formula, symmetry, method, estimated band gap [eV]
AuCo3GaZrLa, Immm, ML-DFT-r2SCAN, 0.00